Surrogate-model predictions

Within estimated HSE06, a complex of substitutional Ta on the Hf sublattice and a Cu_i interstitial in HfZrO4 [Pc] (an ordered alloy) is found to have a charge-conserving binding energy for Ta_Hf(0) + Cu_i(+1) → Ta_Hf–Cu_i(+1) of 0.36 eV.
Within ML-HSE06, Li substituting for Si in the first coordination shell of B at a site normally held by Si in β-Si3N4 is found to have a pair binding energy at total charge 0 of 1.09 eV.
Interstitial Cu beside a N atom occupying a F site in cubic CaF2 was studied in surrogate HSE06, where its charge-conserving binding energy for N_F(+1) + Cu_i(+2) → N_F–Cu_i(+3) equals -0.26 eV.
Within ML-predicted HSE06, the Y_Ga-V_N pair in wurtzite GaN [P63mc] is found to have a reaction energy gain for Y_Ga(0) + v_N(+1) → Y_Ga–v_N(+1) of 0.46 eV.
A single P atom replacing Sn and Sc at a site normally held by Sn on neighbouring sites in litharge-type SnO was studied in estimated HSE06, where its binding energy of the pair in charge state +2 equals 0.17 eV.
The Na_i defect next to Zr substituting for Mg in MgO [Fm-3m] was studied in ML-predicted HSE06, where its complex binding energy with E_F at the valence band's top equals -0.85 eV.
Within surrogate HSE06, La on Al's site next to Zr on Al's site in 2H-AlN is found to have a complex binding energy with E_F at the conduction band's bottom of 0.51 eV.
A vacant Sr site paired with an extra, interstitial Li atom in tetragonal SrTiO3 [I4/mcm] was studied in estimated HSE06, where its energy gain upon v_Sr(-2) + Li_i(+1) → v_Sr–Li_i(-1) equals 0.81 eV.
The nearest-neighbour pair of the La-on-W substitution and a single Ti atom replacing W in tungstenite (WS2) [P63/mmc] was studied in ML-estimated HSE06, where its energy released by the reaction La_W(+1) + Ti_W(0) → La_W–Ti_W(+1) equals 1.01 eV.
Within ML-predicted HSE06, a complex of an I_C substitution and a missing silicon atom in 3C-SiC is found to have a neutral binding energy of 6.23 eV.
Interstitial Li next to interstitial vanadium (V, which isn't a vacancy) in α-Al2O3 [R-3c] was studied in surrogate hybrid DFT (HSE06), where its pair binding energy (positive means attraction) for Liᵢ⁺¹ + vanadiumᵢ⁰ → (Liᵢ–vanadiumᵢ)⁺¹ equals 0.51 eV.
The Si_O-Zn_Sc complex in cubic Sc2O3 [Ia-3] was studied in ML-HSE06, where its fixed-charge binding energy (q = -1) equals 1.43 eV.